Compound	Method	Remark	Result
BiGaO3/KTa0.75Nb0.25O3 on LaScO3(001)	an ML model of a dielectric-dependent hybrid + spin-orbit coupling	this method failed a lab check	valence band offset ΔEv (positive if lower in KTa₀.₇₅Nb₀.₂₅O₃) 0.68 eV
β-Ga₂O₃–β-Ga₀.₅Al₁.₅O₃ heterointerface grown on β-Al₀.₂₅In₀.₂₅Ga₁.₅O₃(001)	an ML model of a dielectric-dependent hybrid + spin-orbit coupling	this method failed a lab check	valence band offset ΔEv (positive if lower in β-Al₁.₅Ga₀.₅O₃) 0.28 eV
β-AlGa₀.₇₅In₀.₂₅O₃–β-Al₁.₂₅In₀.₂₅Ga₀.₅O₃ heterointerface grown on β-Al₀.₇₅Ga₁.₂₅O₃(−201)	an ML model of a dielectric-dependent hybrid + spin-orbit coupling	this method failed a lab check	valence band offset ΔEv (positive if lower in β-Al₁.₂₅In₀.₂₅Ga₀.₅O₃) 0.08 eV
β-Al₀.₂₅In₀.₂₅Ga₁.₅O₃–β-Ga₀.₇₅Al₁.₂₅O₃ heterointerface grown on β-Ga₂O₃(−201)	an ML model of a dielectric-dependent hybrid + spin-orbit coupling	this method failed a lab check	valence band offset ΔEv (positive if lower in β-Al₁.₂₅Ga₀.₇₅O₃) 0.40 eV
Sr₀.₅Ba₀.₅HfO₃–PbTiO₃ heterointerface grown on PrScO₃(001)	an ML model of a dielectric-dependent hybrid + spin-orbit coupling	this method failed a lab check	valence band offset ΔEv (positive if lower in PbTiO₃) -1.52 eV
CaHfO₃–CaSn₀.₇₅Zr₀.₂₅O₃ heterointerface grown on LaGa₀.₅Sc₀.₅O₃(001)	an ML model of a dielectric-dependent hybrid + spin-orbit coupling	this method failed a lab check	valence band offset ΔEv (positive if lower in CaZr₀.₂₅Sn₀.₇₅O₃) 0.34 eV
LaGaO₃–AgTaO₃ heterointerface grown on Sr₀.₅Pb₀.₅Ti₀.₇₅Ge₀.₂₅O₃(001)	an ML model of a dielectric-dependent hybrid + spin-orbit coupling	this method failed a lab check	valence band offset ΔEv (positive if lower in AgTaO₃) -0.66 eV
SrZrO3/PbZr0.5Ti0.5O3 on LaIn0.25Y0.75O3(001)	an ML model of a dielectric-dependent hybrid + spin-orbit coupling	this method failed a lab check	valence band offset ΔEv (positive if lower in PbZr₀.₅Ti₀.₅O₃) -1.24 eV
β-AlGaO3/β-Al0.5In0.5GaO3 on β-Al0.75Ga1.25O3(010)	an ML model of a dielectric-dependent hybrid + spin-orbit coupling	this method failed a lab check	valence band offset ΔEv (positive if lower in β-Al₀.₅In₀.₅GaO₃) -0.29 eV
Pb₀.₅Ba₀.₅TiO₃–YInO₃ heterointerface grown on SrTiO₃(001)	an ML model of a dielectric-dependent hybrid + spin-orbit coupling	this method failed a lab check	valence band offset ΔEv (positive if lower in YInO₃) 0.86 eV
BaTiO3/BaZr0.25Ti0.75O3 on Ba0.5Pb0.5HfO3(001)	an ML model of a dielectric-dependent hybrid + spin-orbit coupling	this method failed a lab check	valence band offset ΔEv (positive if lower in BaZr₀.₂₅Ti₀.₇₅O₃) 0.28 eV
KNb₀.₇₅Ta₀.₂₅O₃–KNbO₃ heterointerface grown on PbSnO₃(001)	an ML model of a dielectric-dependent hybrid + spin-orbit coupling	this method failed a lab check	valence band offset ΔEv (positive if lower in KNbO₃) -0.03 eV
SrGe₀.₂₅Ti₀.₇₅O₃–CaHfO₃ heterointerface grown on KTaO₃(001)	an ML model of a dielectric-dependent hybrid + spin-orbit coupling	this method failed a lab check	valence band offset ΔEv (positive if lower in CaHfO₃) 0.65 eV
β-Ga₁.₇₅Al₀.₂₅O₃–β-Ga₂O₃ heterointerface grown on β-Al₀.₇₅In₀.₅Ga₀.₇₅O₃(001)	an ML model of a dielectric-dependent hybrid + spin-orbit coupling	this method failed a lab check	valence band offset ΔEv (positive if lower in β-Ga₂O₃) 0.01 eV
KTaO₃–Sr₀.₅Ba₀.₅HfO₃ heterointerface grown on LaInO₃(001)	an ML model of a dielectric-dependent hybrid + spin-orbit coupling	this method failed a lab check	valence band offset ΔEv (positive if lower in Ba₀.₅Sr₀.₅HfO₃) 0.40 eV
KSb₀.₅Ta₀.₅O₃–CaGeO₃ heterointerface grown on K₀.₅Ag₀.₅SbO₃(001)	an ML model of a dielectric-dependent hybrid + spin-orbit coupling	this method failed a lab check	valence band offset ΔEv (positive if lower in CaGeO₃) -0.46 eV
LaGa0.75Lu0.25O3/SrSnO3 on SrHfO3(001)	an ML model of a dielectric-dependent hybrid + spin-orbit coupling	this method failed a lab check	valence band offset ΔEv (positive if lower in SrSnO₃) 0.82 eV
LaY₀.₇₅Al₀.₂₅O₃–Sr₀.₅Pb₀.₅Hf₀.₇₅Ti₀.₂₅O₃ heterointerface grown on LSAT(001)	an ML model of a dielectric-dependent hybrid + spin-orbit coupling	this method failed a lab check	valence band offset ΔEv (positive if lower in Sr₀.₅Pb₀.₅Hf₀.₇₅Ti₀.₂₅O₃) -0.84 eV
β-In₀.₅Al₁.₅O₃–β-Al₀.₂₅In₀.₂₅Ga₁.₅O₃ heterointerface grown on β-Al₀.₂₅Ga₁.₇₅O₃(010)	an ML model of a dielectric-dependent hybrid + spin-orbit coupling	this method failed a lab check	valence band offset ΔEv (positive if lower in β-Al₀.₂₅In₀.₂₅Ga₁.₅O₃) -0.25 eV
Pb₀.₅Ba₀.₅HfO₃–YInO₃ heterointerface grown on LaScO₃(001)	an ML model of a dielectric-dependent hybrid + spin-orbit coupling	this method failed a lab check	valence band offset ΔEv (positive if lower in YInO₃) 0.29 eV
AgNbO₃–Sr₀.₅Ba₀.₅ZrO₃ heterointerface grown on LaInO₃(001)	an ML model of a dielectric-dependent hybrid + spin-orbit coupling	this method failed a lab check	valence band offset ΔEv (positive if lower in Ba₀.₅Sr₀.₅ZrO₃) 1.12 eV
KNbO₃–La₀.₅Y₀.₅Ga₀.₂₅Sc₀.₇₅O₃ heterointerface grown on K₀.₅Ag₀.₅TaO₃(001)	an ML model of a dielectric-dependent hybrid + spin-orbit coupling	this method failed a lab check	valence band offset ΔEv (positive if lower in La₀.₅Y₀.₅Ga₀.₂₅Sc₀.₇₅O₃) 0.12 eV
PbTi₀.₇₅Hf₀.₂₅O₃–La₀.₅Y₀.₅Al₀.₅Lu₀.₅O₃ heterointerface grown on SrTiO₃(001)	an ML model of a dielectric-dependent hybrid + spin-orbit coupling	this method failed a lab check	valence band offset ΔEv (positive if lower in La₀.₅Y₀.₅Al₀.₅Lu₀.₅O₃) 0.90 eV
β-Al1.5In0.25Ga0.25O3/β-Al0.5In0.5GaO3 on β-Ga2O3(001)	an ML model of a dielectric-dependent hybrid + spin-orbit coupling	this method failed a lab check	valence band offset ΔEv (positive if lower in β-Al₀.₅In₀.₅GaO₃) -0.52 eV